ML-DFT (r2SCAN) predicts that YAgZn10 (Pmmm) has a resistivity ρ at 300 K of 16 μΩ-cm.
ML-DFT (r2SCAN) predicts that Ag4Y3BiO8 (R-3m) has an effective mass of a hole (m*h) of 1.3 m_0.
ML-DFT (r2SCAN) gives TlTaOBr2Cl2 (C2) an effective mass of a hole (m*h) of 1.1 m_0.
ML-DFT (r2SCAN) gives the Be–Si exchange defect in Be3SiO5 (P-1) (charge: 0) an energy required to interchange two atoms on nearby lattice sites of 1.7 eV.
ML-DFT (r2SCAN) gives GeSiSb2 (Cm) (remark: without LO-TO splitting) a highest phonon wavenumber at q = 0 (without LO–TO splitting) of 467 cm-1.
ML-DFT (r2SCAN) predicts that F4Al3Ge3O12Cl (P-43n) has a modulus of rigidity (G) of 43 GPa.
ML-DFT (r2SCAN) gives K2Pd(SO4)2 (P-1) (remark: without LO-TO splitting) a highest phonon wavenumber at q = 0 (without LO–TO splitting) of 1255 cm-1.
ML-DFT (r2SCAN) predicts that neutral V_O in CaY3Ti4O12 (Pm) (oxygen-rich environment) has a ΔEf of 6.5 eV.
ML-DFT (r2SCAN) predicts that a Sr4In2P(100) slab (I41/amd) has a WF of 2.8 eV.
ML-r²SCAN+rVV10 with HSE06 band edges gives the anti-Ruddlesden-Popper Ca4P2O(001)/TiO2(112) (I41/amd) interface, fit 2 a hole barrier from Ca4P2O into TiO2 of 3.2 eV.
ML-DFT (r2SCAN) gives the Ag–Cd exchange defect in AgCd2GaTe4 (Pmn21) (charge: 0) an energy required to interchange two atoms on nearby lattice sites of 0.2 eV.
ML-r²SCAN, quasi-harmonic to first order predicts that Sc11Os4 (Fm-3m) has a direction-averaged linear expansion coefficient αL(300 K) computed with the r2SCAN functional of 9 ppm/°C.
ML-DFT (r2SCAN) gives Mo2PdAg3 (Pmm2) a plasma frequency of 5.1 eV.
ML-DFT (r2SCAN) gives amorphous HfYMgOxNy (Hf:Y:Mg = 62:20:18, O:N = 95:5) (remark: a learned potential made the glass) a dielectric constant κ (static) of 19.
ML-r²SCAN+rVV10 predicts that the (10-10) surface of Ba4OCl6 (P63mc) (from the bulk band edges) has an E_vac − E_VBM of 6.3 eV.
ML-HSE06 + SOC predicts that the InGaAs (In content 37.5%)/Al0.625Ga0.375As0.25Sb0.75 interface on a (001) InP substrate (remark: this method failed a lab check) has an electron barrier from In0.375Ga0.625As into Al0.625Ga0.375As0.25Sb0.75 of 1.0 eV.